Estimates, from a fitted model

Columns: ML-estimated band gap [eV]; ML-estimated formation enthalpy [eV/atom]
In₃DySr₂Se₃Te₅: 1.45, -1.18
CaAs₂Se₆: 1.52, -0.51
CsCdLa₃Te₆: 1.64, -1.51
Zn₆S₅Cl₁.₂₅Br₀.₇₅: 2.98, -1.07
AgLuSrS₃: 2.67, -1.81
BaRbSbS₄: 2.69, -1.22
Ga₂MgSe₂S₂: 2.88, -1.11
In₀.₆₆Ge₀.₃₄Te: 0.64, -0.30
BaAg2Te0.8S3.2Si: 2.16, -0.98
GaH₉C₃: 5.70, -0.06
Zr₀.₇Hf₀.₃F₄: 8.09, -4.01
CdS0.79Se0.21: 2.22, -0.77
Rb₃Pr₂DyTe₆: 2.11, -1.59
Zn3AlCl3Br6: 5.03, -1.33
TaLuSr₂O₆: 4.67, -3.49
RbGd2F7: 9.09, -4.13
Lu₂Se₃: 2.41, -2.02
Er₂CBr₂: 0.87, -1.54
In₀.₂₁Ga₀.₇₉Sb₀.₂₄P₀.₇₆: 1.61, -0.38
Ba₄S₂₁Se₆V₂: 1.60, -0.83
CsPb₂Cl₀.₈₆Br₄.₁₄: 3.79, -1.31
SiZnTe₄Ag₂: 1.60, -0.24
Rb₃Bi₁.₃Sb₀.₇I₉ (#164): 1.81, -0.93
V₂Nb₃Ce₃S₂O₂₃: 2.46, -2.74
ordered Cs₀.₂₅Na₁.₇₅S: 3.04, -1.28
LiBi3S2O11: 3.74, -1.56
Rb3Sb0.4Bi1.6Br9 (P321): 2.39, -1.29
Zn₀.₅Hg₀.₅Te: 0.66, -0.36
CeTeBr: 1.89, -1.95
Rb2Sn(PSe3)2 (P21/c): 2.02, -0.65
LiTa3(BO3)4: 3.22, -2.76
NiGe5H6N2O6: 3.53, -0.97